Surrogate-model predictions

With ML-estimated hybrid DFT (HSE06), we obtain for Hf on Mg's site next to Re on Mg's site in MgO (Fm-3m) (remark: shallow levels aren't counted) a transition level ε(2+/3+) measured from the VBM of 3.84 eV.
Calculations on Ti on Si's site next to interstitial Cu in 4H-SiC (P63mc) with estimated hybrid DFT (HSE06) (remark: shallow levels aren't counted) yield a transition level ε(−/0) measured from the VBM of 2.67 eV.
With ML-hybrid DFT (HSE06), we obtain for a pair made of a substitutional Mo impurity at the Hf site and a substitutional Zr impurity at the Hf site in polar orthorhombic hafnium dioxide (Pca2_1) (remark: shallow levels aren't counted) a transition level ε(6−/5−) measured from the VBM of 5.97 eV.
With ML-predicted hybrid DFT (HSE06), we obtain for Au on Ge's site next to interstitial Na in diamond-cubic Ge (Fd-3m) (remark: shallow levels aren't counted) a transition level ε(2−/−) measured from the VBM of 0.74 eV.